Predictions of a model fitted to DFT for known or invented materials.

Within ML-hybrid DFT (HSE06), CaMnOS in P6₃mc, hexagonal is found to have a predicted band gap E_g of 3.70 eV.

Within ML-r²SCAN with HSE06 band edges, interstitial Be in BeCN2 in R-3m (in the growth that favours it most) (remark: further charges may be stable) is found to have an E_form (E_F at midgap) of 3.00 eV.

Within ML-DFT (r2SCAN), the neutral Ti vacancy in Ba₄PuTi₃NiPt₃ in P3m1, trigonal (Ti-rich) is found to have a formation energy E_f of 1.58 eV.

Within ML-DFT (r2SCAN), SmCrO4F in P21/c (remark: without LO-TO splitting) is found to have a highest optical phonon frequency at Γ of 1019 cm-1.